Surrogate-model predictions

Compound, Method, Remark, Work of separation [J/m^2]
Ca4Sb2O (001) with a HfSi (001) overlayer, ML-predicted r²SCAN+rVV10, this method failed a lab check: work of separation, 1
Pt3Si (11-1) with a BaMoO3 (111) overlayer, ML-predicted r²SCAN+rVV10, -, 3.8
Cmcm BaPdS2(110) on Pm-3m Na3OCl(110), ML-predicted r²SCAN+rVV10, -, 0.7
Ag3PO4 (100) with a ThTe (100) overlayer, ML-predicted r²SCAN+rVV10, this method failed a lab check: work of separation, 3.8
FePt (101) with a Be (0001) overlayer, ML-predicted r²SCAN+rVV10, -, 4.2
Ga (010)/CaTiO3 (100) interface, ML-predicted r²SCAN+rVV10, this method failed a lab check: a work of adhesion's change between two substrates, 0.8
Fm-3m Co2MnAl(100) on Fm-3m ScAs(100), ML-predicted r²SCAN+rVV10, -, 3
HoTl (110) with an YbHg (100) overlayer, ML-predicted r²SCAN+rVV10, -, 2
RbSmSe2 (0001) with a Rh (111) overlayer, ML-predicted r²SCAN+rVV10, this method failed a lab check: work of separation, 0.5
TiIr3 (100) with a Mo2N (001) overlayer, ML-predicted r²SCAN+rVV10, -, 4.5
TiO2 (112) (I41/amd) with a VNi3 (001) overlayer, ML-predicted r²SCAN+rVV10, this method failed a lab check: work of separation, 1.9
NiTe2 (0001) with an Y2BiO2 (001) overlayer, ML-predicted r²SCAN+rVV10, -, 2.1
TbHg (111) with a TaAs2 (10-1) overlayer, ML-predicted r²SCAN+rVV10, -, 2.6
La4Ti3O12 (10-14) with a LiCoO2 (10-14) overlayer, ML-predicted r²SCAN+rVV10, -, 1
TiSe (10-10) with a TiTe2 (0001) overlayer, ML-predicted r²SCAN+rVV10, -, 0.4
tetragonal HfO2 (101) with a Zr2Se (010) overlayer, ML-predicted r²SCAN+rVV10, this method failed a lab check: work of separation, 2.1
P6422 TaSi2(10-10) on Pnma ZrPtGe(100), ML-predicted r²SCAN+rVV10, -, 4
YB2 (10-11) with a Co2MnGa (110) overlayer, ML-predicted r²SCAN+rVV10, -, 3.2
Cu6Sn5 (001) with a Hf (10-11) overlayer, ML-predicted r²SCAN+rVV10, -, 3.2
YSb (100) with a Mg (10-10) overlayer, ML-predicted r²SCAN+rVV10, -, 1
GdTaO4 (001) with an YPt2 (100) overlayer, ML-predicted r²SCAN+rVV10, this method failed a lab check: work of separation, 1.5
SiC2N4 (110) with a CoSi2 (110) overlayer, ML-predicted r²SCAN+rVV10, this method failed a lab check: work of separation, 0.7
CdP2 (110) with a Ni3C (11-23) overlayer, ML-predicted r²SCAN+rVV10, this method failed a lab check: work of separation, 2.2
P63/mmc MnBi(10-10) on R-3c AlF3(11-20), ML-predicted r²SCAN+rVV10, this method failed a lab check: work of separation, 0.4
Fm-3m TiN(100) on I-42d MgSiAs2(101), ML-predicted r²SCAN+rVV10, this method failed a lab check: work of separation, 1
TiSi2 (021) (Cmcm) with a ScGe (001) overlayer, ML-predicted r²SCAN+rVV10, -, 2.1
CaI2 (0001) with a PdSb2 (111) overlayer, ML-predicted r²SCAN+rVV10, this method failed a lab check: work of separation, 0.5
PdCu3 (111) with a LaRh2 (111) overlayer, ML-predicted r²SCAN+rVV10, -, 2.9
Sr (001)/MgGa2O4 (001) interface, ML-predicted r²SCAN+rVV10, this method failed a lab check: a work of adhesion's change between two substrates, 1.2
NbAs (001) with a Ti3AlC (111) overlayer, ML-predicted r²SCAN+rVV10, -, 4.6
Fm-3m Pd(111) on P-3m1 BaMg2Bi2(0001), ML-predicted r²SCAN+rVV10, this method failed a lab check: work of separation, 2.3
Fm-3m AcH2(110) on I-42d CdSiAs2(101), ML-predicted r²SCAN+rVV10, this method failed a lab check: work of separation, 1.5